Estimated by a model fitted to DFT

* fluorite-type CoSi2, Cr(Co) diffusing via V(Co): ML-estimated r2SCAN energy barrier for diffusion (excluding formation) 2.57 eV
* α-Al2O3, Fe in interstitial configuration, q = 0: estimated r2SCAN diffusion barrier 2.15 eV
* GaN, Cu on interstitial sites carrying total charge +2, wurtzite: estimated r2SCAN migration barrier 0.89 eV
* silicon, vacancy-assisted Fe on Si sites (with V_Si) with charge +1: ML-HSE06 migration barrier 1.43 eV
* BAs in F-43m, interstitial Cr atom carrying total charge 0, zinc-blende: ML-HSE06 migration enthalpy 2.5 eV
* bulk 2H-WS2, interstitial Pd atoms in charge state +2: ML-estimated HSE06 migration energy 0.97 eV
* SrTiO3, F(O) diffusing via V(O), q = +3, tetragonal: ML-HSE06 rate-limiting migration barrier 0.58 eV
* Sc2O3, diffusing Mn interstitials, q = +3, bixbyite: ML-HSE06 migration barrier 1.29 eV
* In2O3 in Ia-3, Ru(i), q = +1, bixbyite: estimated HSE06 migration barrier 1.63 eV
* Hf0.5Zr0.5O2 in hafnia's polar orthorhombic form, with Hf and Zr in alternate (001) planes, Re_int in the +2 charge state: ML-predicted r2SCAN hopping barrier for long-range diffusion 2.5 eV
* La2O3, Br_O bound to a nearest-neighbour O vacancy [+3], hexagonal: surrogate HSE06 activation energy for migration 1.68 eV
* InP in F-43m, tungsten hopping via vacancies, zinc-blende, on In's site, paired with a vacancy of In, charge 0: estimated r2SCAN diffusion barrier 2.24 eV
* α-quartz SiO2, interstitial H atoms in charge state +1: ML-r2SCAN kinetic barrier to long-range diffusion 0.49 eV
* zinc-blende ZnS, interstitially diffusing Pd [0]: surrogate HSE06 activation energy for migration 0.65 eV
* 3C-SiC, diffusing Bi interstitials carrying total charge 0: ML-predicted r2SCAN migration barrier 1.82 eV
* TiO2 in I41/amd, Fe migration by the interstitial mechanism, anatase, charge 0: surrogate r2SCAN rate-limiting migration barrier 0.8 eV
* SnO2 in P42/mnm, N migration by the interstitial mechanism, rutile, charge -1: ML-predicted r2SCAN migration barrier 1.54 eV
* orthorhombic NiSi, vacancy-mediated Sr_Si (V_Si partner): ML-r2SCAN long-range migration barrier 2.18 eV
* YOF, interstitial C atom in charge state 0, rhombohedral: estimated HSE06 rate-limiting migration barrier 1.69 eV
* TaC in Fm-3m, Mo hopping via vacancies, rock-salt, on Ta's site, paired with a vacancy of Ta: ML-r2SCAN migration barrier 4.83 eV
* In0.5Ga0.5As, with In and Ga in alternate (001) planes (the real alloy is mostly random), -2 state of the Se_As–V_As complex: ML-estimated r2SCAN migration barrier 2.74 eV
* bulk 2H-WSe2, 0 state of Si_i: surrogate r2SCAN migration barrier 1.03 eV
* zircon, ZrSiO4, Hf interstitial carrying total charge +4: ML-estimated r2SCAN kinetic barrier to long-range diffusion 1.18 eV
* HfSiO4 in I41/amd, As migration by the interstitial mechanism, zircon-type, charge 0: estimated HSE06 migration barrier 0.64 eV
* cubic BN, Br interstitial with charge +1: ML-predicted r2SCAN migration barrier 2.52 eV
* rutile GeO2, Co interstitial [+2]: estimated r2SCAN activation energy for migration 0.49 eV
* tetragonal ZrO2, Zn in interstitial configuration in charge state +2: ML-estimated r2SCAN migration barrier 1.74 eV
* LaAlO3, Fe_i in the +3 charge state, rhombohedral: ML-predicted HSE06 rate-limiting migration barrier 1.56 eV
* zinc-blende AlAs, B_Al + V_Al complex in charge state -3: ML-predicted r2SCAN kinetic barrier to long-range diffusion 2.12 eV
* NiSi2 in Fm-3m, Ba on Ni moving with a neighbouring V_Ni, fluorite-type: estimated r2SCAN migration energy 3.35 eV
* zinc-blende GaSb, vacancy-mediated Zr_Ga (V_Ga partner) in the 0 charge state: ML-predicted r2SCAN migration enthalpy 1.77 eV
* fluorite-type calcium fluoride, interstitial vanadium diffusion, charge state +2: ML-predicted DFT-r2SCAN migration barrier 2.06 eV